Estimated by a model fitted to DFT

| Compound | Theory | Remark | W_sep [J/m²] |
|---|---|---|---|
| hexagonal Zr5Al3C (10-10)/cubic MgAu (110) interface | surrogate r2SCAN+rVV10 | - | 2.7 |
| Fd-3m LaNi2(111) on Fm-3m TbTe(100) | surrogate r2SCAN+rVV10 | - | 1.4 |
| TaN (10-10) (P-62m)/C15 HfMo2 (110) interface | surrogate r2SCAN+rVV10 | - | 4.8 |
| body-centered tetragonal In (110)/hexagonal GaN (0001)A interface | surrogate r2SCAN+rVV10 | this method failed a lab check: work of separation | 2.3 |
| tetragonal Nb5Te4 (110)/bcc Ta (110) interface | surrogate r2SCAN+rVV10 | - | 2.3 |
| hexagonal Mo2GaC (0001)/tetragonal Hf2Ge (101) interface | surrogate r2SCAN+rVV10 | - | 4.4 |
| I4/mmm Bi2O2Se(101) on Cmc21 BaZnF4(010) | surrogate r2SCAN+rVV10 | - | 0.3 |
| rock-salt HoS (100)/monoclinic Ni3Sn4 (001) interface | surrogate r2SCAN+rVV10 | - | 1.5 |